Estimates, from a fitted model

For each compound: ML-estimated lattice part of the thermal conductivity [W/(m K)]; ML-estimated melting point [K]; ML-estimated mean atomic volume [Å³/atom]; ML-estimated Debye temperature θ_D [K]
BaEu2Bi2: 1.30, 1630, 40, 160
LuNi0.9Co0.1Sb: 4.02, 1704, 20, 310
As0.8P0.2 (space group #64): 7.6, 811, 22, 210
Ge8BNO18: 2.77, 1203, 13.2, 410
Yb3Mg6Co4N8: 10.6, 1702, 12.0, 450
Cd0.2Ga0.8O: 8.3, 1565, 14.1, 370
Cu2ZnTe2: 1.78, 1172, 22, 210
DyP0.99As0.01: 11.3, 2863, 23, 350
NdSeCuO: 2.18, 1746, 17.5, 270
SrMg2P2: 6.4, 1838, 23, 420
Nd0.85Fe4Sb11.7Bi0.3: 1.12, 1179, 22, 300
EuAgSb0.95As0.05: 0.92, 1346, 27, 200
Sc0.35Ti0.65Al3: 13.2, 1668, 16.4, 620
Sn2TeSe: 0.85, 974, 29, 180
BaKSb: 0.95, 1302, 41, 170